# Surrogate-model predictions for known or invented materials (not simulated directly)

AgBi3As2S2 (P-4m2) was studied in ML-r2SCAN+rVV10, where its K equals 52 GPa.

Si12Ni2Ge6IrPt9 (I4/mmm) was studied in ML-DFT-r2SCAN, where its K equals 173 GPa.

Within ML-DFT-r2SCAN, La2Ni6ZnB (R-3m) is found to have a K of 122 GPa.

Within ML-DFT-r2SCAN, Mg2ZrMo9 (R-3m) is found to have a K of 185 GPa.

Within ML-DFT-r2SCAN, Ba2Ca4TaNb2Sb3O21 (P-1) is found to have a K of 122 GPa.

Within ML-DFT-r2SCAN, Ba2Pt3AgSi4 (P-4m2) is found to have a K of 101 GPa.

Eu2MnCo4P8 (I4/mmm) was studied in ML-DFT-r2SCAN, where its K equals 121 GPa.

Ti5H10Br2O6 (P21) was studied in ML-r2SCAN+rVV10, where its K equals 30 GPa.

Within ML-DFT-r2SCAN, V7Ga8Ni18Ru (P-43m) is found to have a K of 201 GPa.

C2H7N4O5PZn (P21/c) was studied in ML-DFT-r2SCAN, where its K equals 30 GPa.

La3RhPdAs3Ge (P-6) was studied in ML-DFT-r2SCAN, where its K equals 90 GPa.

Within ML-DFT-r2SCAN, Ba2Sr2Sb4PdPt (C2/m) is found to have a K of 46 GPa.

Within ML-DFT-r2SCAN, In7Sn (Cm) is found to have a K of 42 GPa.

O5H3CuIAs3S (P21/c) was studied in ML-r2SCAN+rVV10, where its K equals 16 GPa.

Y3Al6In3Si6Au (P-62m) was studied in ML-DFT-r2SCAN, where its K equals 77 GPa.

Within ML-DFT-r2SCAN, Y3ZrMnZn8 (Imm2) is found to have a K of 81 GPa.